ML estimates for real and hypothetical materials (not simulated directly)

## P-3m1 Sm2O2S(0001) on Pnnm InS(010)
ML-r2SCAN+rVV10 with HSE06 band edges results
remark: 4f levels left out
valence offset (film less substrate): -0.77 eV

## YFe2Ge2 (space group I4/mmm), Fe and Ge on each other's sites, charge: 0
ML-r²SCAN results
energy to exchange two nearby atoms: 2.27 eV

## amorphous Si₁₉.₈Al₁₆.₇Y₂.₃O₄₇.₈N₁₃.₅
ML-r²SCAN results
remark: a learned potential made the glass
formation energy: -2.58 eV/atom

## Zr9MoW2N18 (space group Cmm2)
ML-r²SCAN results
bulk modulus: 197 GPa